Machine-learning estimates, not calculations

ML-HSE predicts that the nickel-lanthanum pair (Niᵢ–La_Hf) in monoclinic HfO₂ (P2₁/c) (remark: shallow levels aren't counted) has a transition level above valence band (-2/-3) of 5.62 eV.
ML-estimated HSE gives the silicon-potassium pair (Si_Y–K_Y) in cubic Y₂O₃ a binding energy (positive if they attract) (K_Y(-2) + Si_Y(+1) → K_Y–Si_Y(-1)) of 1.14 eV.
estimated HSE predicts that the manganese-lithium pair (Mn_Al–Li_Al) in alpha-Al₂O₃ has a binding energy (positive if they attract) (Li_Al(-2) + Mn_Al(-1) → Li_Al–Mn_Al(-3)) of -0.93 eV.
surrogate HSE gives the nitrogen-silicon pair (Nᵢ–Si_O) in A-type La₂O₃ (remark: shallow levels aren't counted) a transition level above valence band (+5/+3) of 2.25 eV.
estimated HSE gives the calcium-barium pair (Ca_Sc–Ba_Sc) in cubic Sc₂O₃ a binding energy (positive if they attract) (Ba_Sc(+1) + Ca_Sc(-1) → Ba_Sc–Ca_Sc(0)) of 0.69 eV.
ML-HSE predicts that the nickel-fluorine pair (Ni_Mg–F_O) in B1 MgO has a binding energy (positive if they attract) (F_O(+1) + Ni_Mg(-1) → F_O–Ni_Mg(0)) of 0.9 eV.
surrogate HSE gives Te on C's site next to a vacancy of C in 4H-SiC (P63mc) a binding energy (positive if they attract) (Fermi level at the valence band's top) of -0.47 eV.
ML-predicted HSE predicts that diffusion of the I_O-V_O complex in wurtzite ZnO (1+ charge state) has a migration barrier of 2.82 eV.
ML-estimated HSE predicts that the sodium-fluorine pair (Naᵢ–Fᵢ) in α-quartz SiO₂ (remark: shallow levels aren't counted) has a transition level above valence band (+1/0) of 0.89 eV.
ML-predicted HSE gives the hydrogen-barium pair (Hᵢ–Ba_In) in zinc-blende InP (F4̄3m) a binding energy (positive if they attract) (Ba_In(0) + H_i(+1) → Ba_In–H_i(+1)) of 0.65 eV.
estimated r²SCAN predicts that Beᵢ migration in zircon-type ZrSiO₄ (2+ charge state) has a migration barrier of 0.38 eV.
ML-estimated r²SCAN gives Feᵢ migration in tetragonal SnO (neutral charge state) a migration barrier of 0.64 eV.
estimated HSE predicts that Auᵢ migration in zinc-blende CdTe (1- charge state) has a migration barrier of 0.79 eV.
estimated r²SCAN predicts that Bi migration by the interstitial mechanism in Si2N2O (Cmc21) (orthorhombic, charge +1) has a migration barrier of 0.95 eV.
ML-estimated HSE gives the magnesium-iron pair (Mg_Zr–Fe_Zr) in monoclinic ZrO₂ (P2₁/c) (remark: shallow levels aren't counted) a transition level above valence band (0/-1) of 1.22 eV.
ML-predicted HSE predicts that an interstitial vanadium atom neighboring an interstitial nickel atom in hafnon (HfSiO₄) has a binding energy (positive if they attract) (Ni_i(0) + vanadium_i(+2) → Ni_i–vanadium_i(+2)) of 0.6 eV.